Calculated results with some random noise added

formula, space group, case, theory, remark, result
zinc(II) oxide, P63mc, "interstitial K diffusion, wurtzite, singly positive", approximate HSE06 hybrid DFT, -, migration barrier within the (0 0 1) plane 0.04 eV
zinc telluride, F-43m, "interstitial Cr diffusion, zinc-blende, net charge 0, unpaired electrons: 4", approximate r2SCAN meta-GGA, "The search reached its limit of time before it had tried every likely hop, so a lower path is likelier than usual; In r2SCAN, at the highest saddle, a mostly filled level lies 0.15 eV above the host's conduction edge, so with that method's gap the defect may not hold this charge there; The lowest form's or the saddle's largest moves, in the smaller cell and then in HSE06, add up to over 0.8 Å, so HSE06's value is less sure", migration barrier in all three dimensions 0.93 eV
titania, P42/mnm, "diffusion of the La(Ti)-V(Ti) complex, rutile, net charge -5", approximate r2SCAN meta-GGA, "The guest and the vacancy have formal charges of one sign, so they may repel, and be kept together only by the definition", migration barrier in all three dimensions 2.16 eV
GeO2, P3121, "Ti migration by the interstitial mechanism, α-quartz, charge +4", approximate HSE06 hybrid DFT, -, migration barrier height along [0 0 1] 0.81 eV
CdTe, F-43m, "Be migration by the vacancy mechanism, zinc-blende, on Cd's site, paired with a vacancy of Cd, charge -2", approximate r2SCAN meta-GGA, "The lowest form's or the saddle's largest moves, in the smaller cell and then in HSE06, add up to over 0.8 Å, so HSE06's value is less sure", migration barrier in all three dimensions 1.32 eV
yttrium(III) oxide, Ia-3, "interstitial Ti diffusion, bixbyite, net charge +4", approximate r2SCAN meta-GGA, "r2SCAN's barrier changed by -0.51 eV from the smaller supercell to the larger, so it may not be converged in the cell's size", migration barrier in all three dimensions 1.81 eV
yttrium trifluoride, Pnma, "interstitial O diffusion, orthorhombic, net charge 0", approximate HSE06 hybrid DFT, -, migration barrier in all three dimensions 0.95 eV
indium(III) phosphide, F-43m, "diffusion of the As(P)-V(P) complex, zinc-blende, singly positive", approximate r2SCAN meta-GGA, -, migration barrier in all three dimensions 2.54 eV
aluminum arsenide, F-43m, "interstitial Si diffusion, zinc-blende, doubly positive", approximate HSE06 hybrid DFT, At the highest saddle the closed shell isn't the lowest electronic state, migration barrier in all three dimensions 0.85 eV
hafnium dioxide, Pca21, "interstitial Pd diffusion, polar orthorhombic, doubly positive", approximate HSE06 hybrid DFT, -, migration barrier height along [0 0 1] 1.45 eV
gallium(III) arsenide, F-43m, "interstitial H diffusion, zinc-blende, singly positive", approximate r2SCAN meta-GGA, -, migration barrier in all three dimensions 0.27 eV
SiC, F-43m, "P migration by the vacancy mechanism, 3C, on Si's site, paired with a vacancy of Si, charge 0, unpaired electrons: 1", approximate HSE06 hybrid DFT, -, migration barrier in all three dimensions 5.09 eV
gallia, C2/m, "diffusion of the Mg(Ga)-V(Ga) complex, β-phase, net charge -4", approximate r2SCAN meta-GGA, "The guest and the vacancy have formal charges of one sign, so they may repel, and be kept together only by the definition", migration barrier height along [0 1 0] 2.09 eV
zirconium orthosilicate, I41/amd, "interstitial Br diffusion, zircon-type, singly positive", approximate r2SCAN meta-GGA, -, migration barrier height along [0 0 1] 0.37 eV